CaTiSiO5 (space group C2/c), Y on Ca's site, in the growth that favours it most by ML-r2SCAN with HSE06 band edges (remark: further charges may be stable) -> ΔE$_{f}$(q = -1) with the Fermi energy at the VBM 5.70 eV
lead molybdenum titanium oxide (Pb$_{4}$MoTi$_{3}$O$_{12}$) (space group I4mm), Pb on the Mo site, growth conditions giving the lowest defect formation energy by ML-r2SCAN with HSE06 band edges (remark: further charges may be stable) -> ΔE$_{f}$(q = -1) with the Fermi energy at the VBM 3.57 eV
lanthanum zirconium oxide (La$_{2}$Zr$_{2}$O$_{7}$) (space group C2/m), C incorporated on the O sublattice, growth conditions giving the lowest defect formation energy by ML-r2SCAN with HSE06 band edges (remark: further charges may be stable) -> ΔE$_{f}$(q = -1) with the Fermi energy at the VBM 7.04 eV
beryllium zinc tin arsenide (BeZnSn$_{2}$As$_{4}$) (space group I-4), Ag incorporated on the Be sublattice, growth conditions giving the lowest defect formation energy by ML-r2SCAN+rVV10 with HSE06 band edges (remark: further charges may be stable) -> ΔE$_{f}$(q = -1) with the Fermi energy at the VBM 1.11 eV
SrCa2P2 (space group P-3m1), Li on Ca's site, in the growth that favours it most by ML-r2SCAN+rVV10 with HSE06 band edges (remark: further charges may be stable) -> ΔE$_{f}$(q = -1) with the Fermi energy at the VBM 1.91 eV
strontium aluminum nitride (Sr$_{3}$Al$_{2}$N$_{4}$) (space group C2/c), Sr monovacancy, growth conditions giving the lowest defect formation energy by ML-r2SCAN with HSE06 band edges (remark: further charges may be stable) -> ΔE$_{f}$(q = -1) with the Fermi energy at the VBM 4.01 eV
ordered Cd$_{0.5}$Zn$_{0.5}$Te (space group P-4m2), Mn incorporated on the Cd sublattice, growth conditions giving the lowest defect formation energy by ML-r2SCAN+rVV10 with HSE06 band edges (remark: further charges may be stable) -> ΔE$_{f}$(q = -1) with the Fermi energy at the VBM 2.37 eV
Ag$_{2}$CdGeSe$_{4}$ (space group I-42m), H interstitial, growth conditions giving the lowest defect formation energy by ML-r2SCAN+rVV10 with HSE06 band edges (remark: further charges may be stable) -> ΔE$_{f}$(q = -1) with the Fermi energy at the VBM 2.69 eV
iridium arsenide (IrAs$_{3}$) (space group Im-3), H interstitial, growth conditions giving the lowest defect formation energy by ML-r2SCAN with HSE06 band edges (remark: further charges may be stable) -> ΔE$_{f}$(q = -1) with the Fermi energy at the VBM 1.82 eV
MgCd3O4 (space group P-43m), Li on Cd's site, in the growth that favours it most by ML-r2SCAN with HSE06 band edges (remark: further charges may be stable) -> ΔE$_{f}$(q = -1) with the Fermi energy at the VBM 2.47 eV
GeS$_{2}$ (space group I-42d), S monovacancy, growth conditions giving the lowest defect formation energy by ML-r2SCAN+rVV10 with HSE06 band edges (remark: further charges may be stable) -> ΔE$_{f}$(q = -1) with the Fermi energy at the VBM 3.52 eV
ordered In$_{0.25}$Al$_{0.75}$As (space group P-43m), Sn incorporated on the In sublattice, growth conditions giving the lowest defect formation energy by ML-r2SCAN with HSE06 band edges (remark: further charges may be stable) -> ΔE$_{f}$(q = -1) with the Fermi energy at the VBM 3.31 eV
zinc beryllium selenide (ZnBe$_{2}$Se$_{3}$) (space group Cc), H interstitial, growth conditions giving the lowest defect formation energy by ML-r2SCAN with HSE06 band edges (remark: further charges may be stable) -> ΔE$_{f}$(q = -1) with the Fermi energy at the VBM 3.96 eV
barium tin oxide (BaSnO$_{3}$) (space group R-3m), Sn monovacancy, growth conditions giving the lowest defect formation energy by ML-r2SCAN with HSE06 band edges (remark: further charges may be stable) -> ΔE$_{f}$(q = -1) with the Fermi energy at the VBM 7.63 eV
W$_{2}$O$_{3}$(PO$_{4}$)$_{2}$ (space group Pnma), Nb incorporated on the W sublattice, growth conditions giving the lowest defect formation energy by ML-r2SCAN with HSE06 band edges (remark: further charges may be stable) -> ΔE$_{f}$(q = -1) with the Fermi energy at the VBM 3.90 eV
ordered Hg$_{0.25}$Cd$_{0.75}$Te (space group I-42m), Li incorporated on the Cd sublattice, growth conditions giving the lowest defect formation energy by ML-r2SCAN+rVV10 with HSE06 band edges (remark: further charges may be stable) -> ΔE$_{f}$(q = -1) with the Fermi energy at the VBM 0.80 eV
copper titanium sulfide (Cu$_{2}$TiS$_{3}$) (space group C2/m), Nb incorporated on the Ti sublattice, growth conditions giving the lowest defect formation energy by ML-r2SCAN with HSE06 band edges (remark: further charges may be stable) -> ΔE$_{f}$(q = -1) with the Fermi energy at the VBM 2.22 eV
MgIn$_{2}$As$_{2}$Se$_{5}$S$_{2}$ (space group R-3m), N incorporated on the Se sublattice, growth conditions giving the lowest defect formation energy by ML-r2SCAN+rVV10 with HSE06 band edges (remark: further charges may be stable) -> ΔE$_{f}$(q = -1) with the Fermi energy at the VBM 3.17 eV
CsTlTe5 (space group Pc), Tl vacancy, in the growth that favours it most by ML-r2SCAN with HSE06 band edges (remark: further charges may be stable) -> ΔE$_{f}$(q = -1) with the Fermi energy at the VBM 0.57 eV
Zn3HgS4 (space group P-43m), F on S's site, in the growth that favours it most by ML-r2SCAN with HSE06 band edges (remark: further charges may be stable) -> ΔE$_{f}$(q = -1) with the Fermi energy at the VBM 3.08 eV
copper indium sulfide (CuIn$_{2}$S$_{4}$) (space group Fddd), F incorporated on the S sublattice, growth conditions giving the lowest defect formation energy by ML-r2SCAN+rVV10 with HSE06 band edges (remark: further charges may be stable) -> ΔE$_{f}$(q = -1) with the Fermi energy at the VBM 2.36 eV
Al$_{2}$Zn$_{4}$Te$_{7}$Se$_{2}$ (space group I-42d), Zn self-interstitial, growth conditions giving the lowest defect formation energy by ML-r2SCAN with HSE06 band edges (remark: further charges may be stable) -> ΔE$_{f}$(q = -1) with the Fermi energy at the VBM 3.88 eV
GeSe2 (space group P21/c), Al on Ge's site, in the growth that favours it most by ML-r2SCAN+rVV10 with HSE06 band edges (remark: further charges may be stable) -> ΔE$_{f}$(q = -1) with the Fermi energy at the VBM 1.46 eV
chalcopyrite MgSnP$_{2}$, C incorporated on the P sublattice, growth conditions giving the lowest defect formation energy by ML-r2SCAN with HSE06 band edges (remark: further charges may be stable) -> ΔE$_{f}$(q = -1) with the Fermi energy at the VBM 3.86 eV